README: all listed values are machine-learned estimates of what the stated method would give and should not be cited as calculations or measurements. Some random noise has been added.

Question: For the nearest-neighbour pair of Nb at an interstitial site and Fe at an interstitial site in Ge (Fd-3m) (remark: all defects neutral), what is the binding energy in ML-predicted HSE06? Answer: 2.0 eV.
This section concerns the V_Ge defect directly beside the N_Si substitutional defect in SiGe, ordered as zinc blende (the real alloy is random) (remark: all defects neutral), whose binding energy in ML-predicted HSE06 is 2.0 eV.
For an interface between ScSi and Ge(110) containing the Fe interstitial (remark: an idealized interface), we find the ML-predicted r2SCAN minimum segregation energy (interface minus semiconductor interior, at the most favourable site) to be -2.4 eV.
ML-predicted r2SCAN puts the interfacial work of separation for Cd(0001) on B-ended aluminium diboride-type NbB2(0001) with an amount of Cl equivalent to 1 ML where the two meet (remark: not checked against measurements) at 0.0 J/m².
With exchange and correlation described by ML-predicted HSE06, the defect-pair binding energy for the C interstitial as a nearest neighbour of Cr occupying one Si site in Si (Fd-3m) (remark: all defects neutral) is 2.4 eV.
In the ML-predicted r2SCAN description of one Pd atom in an interstitial position at the Zr5Ge3/Si(111) interface (remark: an idealized interface), the segregation energy (negative when the best interface site is more stable than a site inside the semiconductor) is -1.8 eV.
For baddeleyite-type HfO2(-111) coated with Rh(001), with 1.4e15 C atoms per square centimetre at the boundary (remark: not checked against measurements), the film-substrate work of separation (including relaxation, with the impurity remaining on the surface where it is more stable) expected from ML-predicted r2SCAN is 0.08 J/m2.
Property: relaxed work of adhesion; system: the Sb(0001)/CuAl2-type Ta2Si(101) interface with Cl at 1 monolayer coverage (remark: not checked against measurements); ML-predicted r2SCAN value: 0.0 J/m2.
Applied to N on a host lattice site at the junction of Pt2Sn3 (relaxed from COD 1522860) and Si(111) (remark: an idealized interface), ML-predicted r2SCAN gives the best-site segregation energy as -1.8 eV.
Modelling interstitial Ti in the interfacial region of ZrGe/Si(001) (remark: an idealized interface) with ML-predicted r2SCAN, one finds that the segregation energy (energy change on moving the dopant from inside the semiconductor to its most stable interface site) is about -1.8 eV.
Checked the ML-predicted HSE06 pair binding strength (energy by which the neutral pair lies below its separate neutral constituents) for a complex of interstitial F and Te substituting for O at nearest-neighbour separation in wurtzite BeO and got about 2.2 eV.
The predicted pair binding strength (energy by which the neutral pair lies below its separate neutral constituents) for W on the Ce sublattice paired with Sc at an interstitial site at nearest-neighbour distance in CeO2, using ML-predicted HSE06, is 1.3 eV.
The ML-predicted r2SCAN functional places the impurity-modified work of separation for C-ended ζ-Fe2N-type W2C(110) covered first with 1.3e15 atoms/cm² of C and then with TiN(001) (remark: not checked against measurements) at about 0.1 J/m2.
Applied to the first-neighbour pair formed by the Al interstitial and a single Al atom replacing Ge in Ge (Fd-3m), ML-predicted HSE06 gives the binding energy (cost of moving the two defects far apart, all species neutral) as 1.1 eV.
We consider a single Mo interstitial placed at the Zr5Ge3 (Mn5Si3 type)-on-Si(001) interface (remark: an idealized interface), for which the ML-predicted r2SCAN segregation energy is -2.72 eV.
